Estimates from a network trained on simulations for possibly hypothetical materials (not calculations).

According to ML-DFT (r2SCAN), KCuNpS3 [Cmcm] (remark: without LO-TO splitting) has a highest zone-center phonon frequency of 319 cm-1.